Estimated by a model fitted to DFT

{"formula": "α-quartz SiO2", "case": "nearest-neighbor pair of a phosphorus atom occupying a silicon site and a barium atom occupying a silicon site", "xc": "estimated HSE06", "remark": "shallow levels aren't counted", "transition level above valence band (+2/+1) [eV]": 0.64}
{"formula": "sapphire (Al2O3)", "case": "Fe on Al's site next to interstitial Li", "xc": "ML-predicted HSE06", "remark": "shallow levels aren't counted", "ε(-1/-2) referenced to the valence band edge [eV]": 8.04}